| Compound | Method | Remark | Work of separation [J/m²] |
|---|---|---|---|
| I4/mmm ZrAl3(001) deposited on Pnma LaAsTe(001) | ML-r²SCAN+rVV10 | this method failed a lab check | 1.48 |
| R-3m Bi(0001) deposited on I4/mmm Sr3Ti2O7(001), coincidence cell 2 | ML-r²SCAN+rVV10 | this method failed a lab check | 0.31 |
| I4/mmm In(001) on P63/mmc WSe2(0001), fit 2 | ML-r²SCAN+rVV10 | this method failed a lab check | 0.38 |
| Fm-3m MgO(100) on R-3 MgPdF6(0001) | ML-r²SCAN+rVV10 | this method failed a lab check | 0.95 |
| P42/mnm IrO2(100) deposited on P-3m1 Cs2PtC2(10-10) | ML-r²SCAN+rVV10 | this method failed a lab check | 0.79 |
| P42/mnm TiO2(100) deposited on P3221 SiO2(10-11), coincidence cell 3 | ML-r²SCAN+rVV10 | this method failed a lab check | 2.24 |
| Fm-3m Ir(111) deposited on P63/mmc ZrNi3(0001) | ML-r²SCAN+rVV10 | this method failed a lab check | 5.38 |
| F-43m GaAs(110) deposited on Aea2 Si2CN4(100) | ML-r²SCAN+rVV10 | this method failed a lab check | 0.80 |
| Pbcn W2C(101) deposited on P42/mnm NiSe2(110) | ML-r²SCAN+rVV10 | this method failed a lab check | 3.06 |
| Fm-3m CaTe(100) deposited on Ia-3 Lu2O3(110) | ML-r²SCAN+rVV10 | this method failed a lab check | 0.78 |
| Pm-3m SrTiO3(100) deposited on F-43m AlAs(110) | ML-r²SCAN+rVV10 | this method failed a lab check | 1.08 |
| Fm-3m MnO(100) deposited on Cmc21 K2Se3(010) | ML-r²SCAN+rVV10 | this method failed a lab check | 0.59 |